## VMn<sub>4</sub>B<sub>6</sub> (Cmmm), (1 0 1) facet
ML-r²SCAN results
surface energy γ: 2.41 J m⁻²